Q: What does ML-r²SCAN give for PtSc3Co8 (P3m1)?
A: The reflectance at 550 nm is 57.0 %.

Task: estimate the ML-r²SCAN result for LaSc<sub>2</sub>MgPt<sub>2</sub> (#156).
Answer: reflectance at 550 nm 52.1 %

Q: What does ML-r²SCAN give for Y<sub>3</sub>Pt<sub>2</sub>B<sub>4</sub> (#12)?
A: The reflectance at 550 nm is 45.5 %.

Task: estimate the ML-r²SCAN result for Ti3Mn2AlPt5 (Cm).
Answer: reflectance at 550 nm 53.1 %

Task: estimate the ML-r²SCAN result for Zr<sub>3</sub>Pt<sub>2</sub>Hf<sub>4</sub> (#12).
Answer: reflectance at 550 nm 56.3 %

Q: What does ML-r²SCAN give for Mn<sub>7</sub>Sb<sub>8</sub> (#10)?
A: The reflectance at 550 nm is 55.7 %.

Task: estimate the ML-r²SCAN result for Pd<sub>4</sub>Cu<sub>3</sub>Ga<sub>2</sub> (#139).
Answer: reflectance at 550 nm 59.4 %

Q: What does ML-r²SCAN give for ZrScNi<sub>2</sub>Sb<sub>2</sub> (#164)?
A: The reflectance at 550 nm is 45.0 %.

Task: estimate the ML-r²SCAN result for Ag2IrCu2 (C2/c).
Answer: reflectance at 550 nm 61.9 %

Task: estimate the ML-r²SCAN result for MnPd<sub>2</sub>Cu (#139).
Answer: reflectance at 550 nm 61.6 %

Task: estimate the ML-r²SCAN result for Zr<sub>5</sub>Ni<sub>4</sub>Ir (#139).
Answer: reflectance at 550 nm 43.1 %

Q: What does ML-r²SCAN give for Cu<sub>4</sub>Au<sub>5</sub>In (#123)?
A: The reflectance at 550 nm is 66.4 %.

Task: estimate the ML-r²SCAN result for La2ScP3 (P-3m1).
Answer: reflectance at 550 nm 34.4 %

Q: What does ML-r²SCAN give for CaMgNi<sub>2</sub>Ga<sub>2</sub> (#164)?
A: The reflectance at 550 nm is 56.8 %.

Task: estimate the ML-r²SCAN result for RhPdGe<sub>2</sub> (#26).
Answer: reflectance at 550 nm 51.4 %

Q: What does ML-r²SCAN give for LaIr<sub>4</sub>Pt<sub>6</sub> (#187)?
A: The reflectance at 550 nm is 63.2 %.

Q: What does ML-r²SCAN give for MoNiSb8 (P-31c)?
A: The reflectance at 550 nm is 61.6 %.

Q: What does ML-r²SCAN give for CaMgZn (#15)?
A: The reflectance at 550 nm is 76.8 %.

Q: What does ML-r²SCAN give for Zr<sub>3</sub>B<sub>7</sub> (#12)?
A: The reflectance at 550 nm is 47.6 %.

Task: estimate the ML-r²SCAN result for La<sub>16</sub>CuAs<sub>16</sub>Ir<sub>7</sub>Pt<sub>8</sub>O<sub>16</sub> (#115).
Answer: reflectance at 550 nm 35.7 %

Q: What does ML-r²SCAN give for Ti5Mn4Cd2Co8Ge (P-62m)?
A: The reflectance at 550 nm is 55.5 %.

Q: What does ML-r²SCAN give for Ti<sub>2</sub>LaGa (#123)?
A: The reflectance at 550 nm is 60.4 %.

Task: estimate the ML-r2SCAN+rVV10 result for Y<sub>4</sub>GeAs<sub>2</sub>S (#10).
Answer: reflectance at 550 nm 32.9 %

Q: What does ML-r²SCAN give for AuHfPd<sub>2</sub>Ga<sub>2</sub> (#164)?
A: The reflectance at 550 nm is 49.5 %.

Task: estimate the ML-r²SCAN result for LiNbMoB<sub>6</sub> (#194).
Answer: reflectance at 550 nm 51.9 %

Task: estimate the ML-r²SCAN result for CaPt<sub>5</sub>Ge<sub>3</sub> (#63).
Answer: reflectance at 550 nm 51.4 %

Q: What does ML-r²SCAN give for Ba<sub>4</sub>Ca<sub>5</sub>Zn<sub>2</sub>Pt<sub>2</sub>Au<sub>2</sub> (#11)?
A: The reflectance at 550 nm is 58.0 %.

Task: estimate the ML-r²SCAN result for Mn5ZnGa (P4/mmm).
Answer: reflectance at 550 nm 49.4 %

Q: What does ML-r²SCAN give for Au2Sb3 (R-3m)?
A: The reflectance at 550 nm is 86.1 %.

Task: estimate the ML-r²SCAN result for Ta4AlP (P4/mcc).
Answer: reflectance at 550 nm 54.3 %

Task: estimate the ML-r2SCAN+rVV10 result for Ba<sub>2</sub>In<sub>3</sub>AuBi<sub>4</sub> (#115).
Answer: reflectance at 550 nm 54.3 %

Task: estimate the ML-r²SCAN result for LaPdAgZn<sub>2</sub> (#119).
Answer: reflectance at 550 nm 60.3 %